Estimates for ideal, clean interfaces

crystal, functional, remark, work of separation [J/m^2]
hexagonal Nb4AlC3(0001)/hexagonal NbSi2(0001), surrogate r2SCAN+rVV10, -, 4.7
hexagonal TiB2(10-12)/tetragonal Ta2Si(101), surrogate r2SCAN+rVV10, -, 4.2
cubic YZn(111)/cubic GaSb(110), surrogate r2SCAN+rVV10, this method failed a lab check: work of separation, 2
tetragonal YSi2(103)/orthorhombic RuSb2(010), surrogate r2SCAN+rVV10, this method failed a lab check: work of separation, 1.4
cubic BaNbO3(110)/hexagonal WSe2(0001), surrogate r2SCAN+rVV10, this method failed a lab check: work of separation, 0.5
Ru(0001) on YPO4(100) (zircon structure), surrogate r2SCAN+rVV10, this method failed a lab check: a work of adhesion's change between two substrates, 0.9
hexagonal Li3As(0001)/cubic CeO2(111), surrogate r2SCAN+rVV10, -, 1
orthorhombic Nb2C(100)/orthorhombic Sr2Si(100), surrogate r2SCAN+rVV10, this method failed a lab check: work of separation, 1.9
rhombohedral MoB2(10-14)/rhombohedral Ni3S2(21-31), surrogate r2SCAN+rVV10, -, 2
P42/mnm SnO2(110) on Pm-3m Ca3PN(110), surrogate r2SCAN+rVV10, -, 1.6
cubic LuS(100)/perovskite Ti3AlN(100), surrogate r2SCAN+rVV10, -, 1.6
K(110)/NbB(111), surrogate r2SCAN+rVV10, "this method has passed no lab check, and failed one on pairs that react", 1
rock-salt TbAs(100)/bcc Li(100), surrogate r2SCAN+rVV10, -, 1.4
orthorhombic Ir3Si4(100)/orthorhombic CaH2(001), surrogate r2SCAN+rVV10, this method failed a lab check: work of separation, 2.4
cubic Ni3Ge(111)/orthorhombic MgB4(100), surrogate r2SCAN+rVV10, this method failed a lab check: work of separation, 2.3
Fd-3m LuRh2(100) on C2/c Cu6Sn5(001), surrogate r2SCAN+rVV10, -, 3.4